A fitted model's guesses for real and hypothetical materials (not first-principles results)

MoRh₃ contact on AlAs(001) by ML-r2SCAN with HSE06 band edges (remark: this method failed a lab check) -> electron barrier 1.0 eV
Be₄B contact on ZnO(000-1) by ML-r2SCAN with HSE06 band edges (remark: this method failed a lab check) -> electron barrier -0.2 eV
TaRu contact on 3C-SiC(110) by ML-r2SCAN with HSE06 band edges (remark: this method failed a lab check) -> electron barrier 0.6 eV
VPd2 on Ge(001) by ML-r2SCAN with HSE06 band edges (remark: this method failed a lab check) -> electron barrier 0.6 eV
Nb₃Au contact on ZnO(10-10) by ML-r2SCAN with HSE06 band edges (remark: this method failed a lab check) -> electron barrier -0.1 eV
CaPb₃ contact on 3C-SiC(001) by ML-r2SCAN with HSE06 band edges (remark: this method failed a lab check) -> electron barrier 0.3 eV
TaN contact on β-Ga₂O₃(100) by ML-r2SCAN with HSE06 band edges (remark: this method failed a lab check) -> electron barrier 0.2 eV
Pt3Pb on GaAs(110) by ML-r2SCAN with HSE06 band edges (remark: this method failed a lab check) -> electron barrier 0.7 eV
ScPt contact on SiGe(110) by ML-r2SCAN with HSE06 band edges (remark: this method failed a lab check) -> electron barrier 0.6 eV
RhIn on Si(111), with segregated Sb by ML-r2SCAN with HSE06 band edges (remark: this method failed a lab check) -> electron barrier 0.5 eV
Ti₃Pd₅ contact on Ge(110) by ML-r2SCAN with HSE06 band edges (remark: this method failed a lab check) -> electron barrier 0.6 eV
YB₁₂ contact on ZnO(0001) by ML-r2SCAN with HSE06 band edges (remark: this method failed a lab check) -> electron barrier -0.7 eV
InBi contact on 6H-SiC(0001) by ML-r2SCAN with HSE06 band edges (remark: this method failed a lab check) -> electron barrier 1.0 eV
GdSi on InAlAs2(001) by ML-r2SCAN with HSE06 band edges (remark: this method failed a lab check; 4f levels left out) -> electron barrier 0.3 eV
ScPt contact on diamond(111) by ML-r2SCAN with HSE06 band edges (remark: this method failed a lab check) -> electron barrier 4.2 eV
PtGa2 on GaN(10-10) by ML-r2SCAN with HSE06 band edges (remark: this method failed a lab check) -> electron barrier 1.2 eV
V contact on 4H-SiC(000-1) by ML-r2SCAN with HSE06 band edges (remark: this method failed a lab check) -> electron barrier 1.0 eV
NbC contact on α-Ga₂O₃(11-20) by ML-r2SCAN with HSE06 band edges (remark: this method failed a lab check) -> electron barrier 0.4 eV
VRh contact on GaN(10-10) by ML-r2SCAN with HSE06 band edges (remark: this method failed a lab check) -> electron barrier 0.8 eV
PtCoO₂ contact on ZnO(10-10) by ML-r2SCAN with HSE06 band edges (remark: this method failed a lab check) -> electron barrier 1.3 eV
Sc3RuC4 on 3C-SiC(110) by ML-r2SCAN with HSE06 band edges (remark: this method failed a lab check) -> electron barrier 0.5 eV
V₃Sn contact on InAlP₂(001) by ML-r2SCAN with HSE06 band edges (remark: this method failed a lab check) -> electron barrier 1.1 eV
Nb₃Ga₂ contact on Si(001) by ML-r2SCAN with HSE06 band edges (remark: this method failed a lab check) -> electron barrier 0.3 eV
RuGa contact on Si(001), with segregated S by ML-r2SCAN with HSE06 band edges (remark: this method failed a lab check) -> electron barrier 0.5 eV